Estimated by a model fitted to DFT

## tetragonal HfSiO4 (I41/amd), O-Se pair (O_Si–Se_O)
surrogate hybrid DFT (HSE06) results
remark: shallow levels aren't counted
(+2/+3) charge transition level above the VBM: 0.79 eV

## o-HfO2 (Pca21), Sr-Fe pair (Sr_Hf–Fe_i)
estimated hybrid DFT (HSE06) results
remark: shallow levels aren't counted
(−2/−1) charge transition level above the VBM: 4.01 eV